Compound, Space group, Method, Hole mass [m_e]
RbAuBr2Cl, C2/m, ML-r2SCAN+rVV10, 0.259
MgOsAsO6, P1, ML-DFT-r2SCAN, 4.3
O8V2ZnZr, "I-4m2, No. 119", ML-DFT-r2SCAN, 3.09
Cl2F4MoRb2, "I4/mmm, No. 139", ML-r2SCAN+U+rVV10, 9.8
CuAu3F9, P-1, ML-DFT-r2SCAN, 5.0
C2H12Br4HgN6, "C2/c, No. 15", ML-r2SCAN+rVV10, 4.3
B5CRb, "P3_1, No. 144", ML-DFT-r2SCAN, 0.53
Ti3CrCu16S16, C2, ML-r2SCAN+rVV10, 2.17
Cl9Cs3Li2U, "P-3m1, No. 164", ML-r2SCAN+U+rVV10, 14.2
RbLaCr2O8, I-4m2, ML-DFT-r2SCAN, 6.0
KPbRbZn, "Amm2, No. 38", ML-DFT-r2SCAN, 0.98
K2S3TeY2, "P3m1, No. 156", ML-r2SCAN+rVV10, 0.68
Li8SSb2, "C2/m, No. 12", ML-r2SCAN+rVV10, 0.48
AsCs2O5, "Fmm2, No. 42", ML-r2SCAN+rVV10, 14.5
B2GdLaMn2O8, "Pc, No. 7", ML-r2SCAN+U, 7.1
AsPrSe, "Pnma, No. 62", ML-r2SCAN+rVV10, 0.51